Calculated results with some random noise added

One In atom in place of a host Hf atom and Y at a site normally held by Hf side by side in monoclinic HfO2 was studied in approximate HSE06, where its pair binding energy at total charge -2 equals -0.14 eV.